# Output of a DFT surrogate for materials that may not exist

| Compound | Space group | Method | θ_D [K] |
|---|---|---|---|
| Ca3CoAs3 | P6_3/m, #176 | ML-r²SCAN | 302 |
| Cs6Sr2Sn9Po2 | Pnma, #62 | ML-r²SCAN | 121 |
| PdCrTiO6 | P4_2nm, #102 | ML-r²SCAN | 628 |
| Nb6V2In3PdRh4 | Cm, #8 | ML-r²SCAN | 357 |
| CoTiCuSi | F-43m, #216 | ML-r²SCAN | 454 |
| Co2(PO4)(OH) | Pnnm | ML-r2SCAN+U | 479 |
| Sc3Mg2Al4 | C2/m | ML-r²SCAN | 541 |
| CaNa5H8 | I-4, #82 | ML-r²SCAN | 465 |
| Rb2Na3ScO4 | P2_1/c, #14 | ML-r²SCAN | 319 |
| Cs3Ba6InSb6 | P2/c, #13 | ML-r2SCAN+rVV10 | 141 |
| Sr5Ca3Mg2Ge15 | Cmcm, #63 | ML-r²SCAN | 297 |
| Sc2Pt2Ge | P4/mbm, #127 | ML-r²SCAN | 251 |
| antifluorite sodium oxide | - | ML-r2SCAN+rVV10 | 509 |
| Sr4ZnGa | P4/mmm, #123 | ML-r2SCAN+rVV10 | 198 |
| K2RbGaAs2 | Ibam, #72 | ML-r2SCAN+rVV10 | 185 |
| Sr2NiIrSi2 | P-4m2, #115 | ML-r²SCAN | 259 |
| Mg3MnRh20Au24 | F-43m | ML-r²SCAN | 243 |
| Hf4SnC2Te | P-6m2, #187 | ML-r²SCAN | 363 |
| CoNbO4 | C2/m, #12 | ML-r2SCAN+U | 597 |
| Ta2NiGe4 | Pm, #6 | ML-r²SCAN | 391 |
| NaPbLa2(CO3)4F | P6_3/mmc, #194 | ML-r2SCAN+U | 372 |
| Ta2VPt14S7 | Pc | ML-r²SCAN | 244 |
| ZnNi3Tm4O10 | P1, #1 | ML-r2SCAN+U | 419 |
| SrAl3B | Pmmm, #47 | ML-r²SCAN | 521 |